ML estimates for known or invented materials (not calculations).

| Formula | Method | Remark | Result |
|---|---|---|---|
| amorphous Si94Fe6 oxynitride with 59% N | ML-r2SCAN | a learned potential made the glass | DC dielectric constant 7.07 |
| Se34In6Te60 glass | ML-r2SCAN+rVV10 | a learned potential made the glass | density 5.44 g cm⁻³ |